glassy SiAlCaOxNy (Si:Al:Ca = 75:13:12, O:N = 50:50) was studied in ML-r2SCAN+rVV10 (remark: a learned potential made the glass), where its density equals 2.83 g/cm³.